Values estimated by a neural network for materials that may not exist

Ca2AuN [R3m] was studied in ML-r²SCAN + spin-orbit coupling, where its r2SCAN-calculated gap including spin-orbit effects equals 0.76 eV.
Within ML-r²SCAN + spin-orbit coupling, Tl$_3$AsSeO$_3$ [R3m] is found to have a r2SCAN-calculated gap including spin-orbit effects of 2.02 eV.
Sr$_5$CaRu$_3$H$_{18}$ [Imm2] was studied in ML-r²SCAN + spin-orbit coupling, where its r2SCAN-calculated gap including spin-orbit effects equals 2.10 eV.
C$_{10}$H$_9$Br$_2$N$_3$Zn [P-1] was studied in ML-r²SCAN + spin-orbit coupling, where its r2SCAN-calculated gap including spin-orbit effects equals 2.54 eV.
Within ML-r²SCAN + spin-orbit coupling, KSiON [Pca2$_1$] is found to have a r2SCAN-calculated gap including spin-orbit effects of 4.31 eV.
Within ML-r²SCAN + spin-orbit coupling, Ca$_2$PrH$_2$Se$_2$Cl$_5$ [P2$_1$/m] (remark: 4f levels left out) is found to have a r2SCAN-calculated gap including spin-orbit effects of 2.90 eV.
Ra3Sn3AsP43 [Cc] was studied in ML-r²SCAN + spin-orbit coupling, where its r2SCAN-calculated gap including spin-orbit effects equals 1.31 eV.
Within ML-r²SCAN + spin-orbit coupling, aluminum niobate [F-43m] is found to have a r2SCAN-calculated gap including spin-orbit effects of 5.19 eV.
FrNaCu$_2$Cl$_4$ [P-1] was studied in ML-r²SCAN + spin-orbit coupling, where its r2SCAN-calculated gap including spin-orbit effects equals 2.25 eV.
Within ML-r²SCAN + spin-orbit coupling, LiNbSiS$_5$ [C2/c] is found to have a r2SCAN-calculated gap including spin-orbit effects of 0.70 eV.
N13H9BrO [R3m] was studied in ML-r²SCAN + spin-orbit coupling, where its r2SCAN-calculated gap including spin-orbit effects equals 1.51 eV.
Within ML-r²SCAN + spin-orbit coupling, LiCl [Pm] is found to have a r2SCAN-calculated gap including spin-orbit effects of 6.78 eV.
Na2UO2(SeO3)2 [P21/c] was studied in ML-r²SCAN + spin-orbit coupling, where its r2SCAN-calculated gap including spin-orbit effects equals 2.20 eV.
ZnSn$_2$O$_2$(AsO$_4$)$_2$ [Fdd2] was studied in ML-r²SCAN + spin-orbit coupling, where its r2SCAN-calculated gap including spin-orbit effects equals 2.52 eV.
Within ML-r²SCAN + spin-orbit coupling, NaAcCr$_2$O$_8$ [I-4m2] is found to have a r2SCAN-calculated gap including spin-orbit effects of 2.71 eV.
Ge10Se3 [Im-3] was studied in ML-r²SCAN + spin-orbit coupling, where its r2SCAN-calculated gap including spin-orbit effects equals 0.52 eV.
Ho3Ta2Tl7Te12O11 [P-1] was studied in ML-r²SCAN + spin-orbit coupling (remark: 4f levels left out), where its r2SCAN-calculated gap including spin-orbit effects equals 0.52 eV.
Within ML-r²SCAN + spin-orbit coupling, WSeCl4 [P-1] is found to have a r2SCAN-calculated gap including spin-orbit effects of 1.55 eV.
Within ML-r²SCAN + spin-orbit coupling, ordered Mg$_{0.75}$Hg$_{0.25}$S [I-42m] is found to have a r2SCAN-calculated gap including spin-orbit effects of 2.57 eV.
Within ML-r²SCAN + spin-orbit coupling, Sr$_2$Ti$_3$Nb$_4$O$_{18}$ [R3m] is found to have a r2SCAN-calculated gap including spin-orbit effects of 2.68 eV.
Within ML-r²SCAN + spin-orbit coupling, TlCaCl3 [Cmcm] is found to have a r2SCAN-calculated gap including spin-orbit effects of 4.27 eV.
Within ML-r²SCAN + spin-orbit coupling, Na$_2$PdF$_6$ [P-3m1] is found to have a r2SCAN-calculated gap including spin-orbit effects of 2.56 eV.
Li2Ag2TiS4 [I-42m] was studied in ML-r²SCAN + spin-orbit coupling, where its r2SCAN-calculated gap including spin-orbit effects equals 1.79 eV.
Within ML-r²SCAN + spin-orbit coupling, Ge8H16Cl2O2Pt [C2/c] is found to have a r2SCAN-calculated gap including spin-orbit effects of 2.55 eV.
C$_{20}$H$_{22}$Mo$_2$N$_2$O$_8$ [P-1] was studied in ML-r²SCAN + spin-orbit coupling, where its r2SCAN-calculated gap including spin-orbit effects equals 1.53 eV.
Within ML-r²SCAN + spin-orbit coupling, ordered ZrCuAgTe$_{1.5}$Se$_{1.5}$ [P2$_1$/m] is found to have a r2SCAN-calculated gap including spin-orbit effects of 0.24 eV.
Cu$_4$HfS$_4$ [I-42m] was studied in ML-r²SCAN + spin-orbit coupling, where its r2SCAN-calculated gap including spin-orbit effects equals 1.88 eV.
Na$_2$CoSiF$_8$ [P2/m, #10] was studied in ML-r²SCAN + spin-orbit coupling, where its r2SCAN-calculated gap including spin-orbit effects equals 2.87 eV.
LiTaCoGa [F-43m] was studied in ML-r²SCAN + spin-orbit coupling, where its r2SCAN-calculated gap including spin-orbit effects equals 1.15 eV.
Within ML-r²SCAN + spin-orbit coupling, C$_{14}$H$_{32}$N$_2$O$_8$V$_2$ [P-1] is found to have a r2SCAN-calculated gap including spin-orbit effects of 2.98 eV.
Ag$_2$MgScF$_7$ [Imm2] was studied in ML-r²SCAN + spin-orbit coupling, where its r2SCAN-calculated gap including spin-orbit effects equals 2.53 eV.
Within ML-r²SCAN + spin-orbit coupling, K$_2$LiIrF$_6$ [Fm-3m] is found to have a r2SCAN-calculated gap including spin-orbit effects of 2.67 eV.